Values estimated by a neural network for materials that may not exist.

Calculations on Ba3Na2BeTeS6 in P-1 with ML-GW (G0W0 from HSE06) yield an estimated band gap of 2.70 eV. Calculations on CsEuAsTe$_3$ in P2$_1$/c, monoclinic with ML-G0W0 with spin-orbit coupling yield an estimated band gap of 1.10 eV.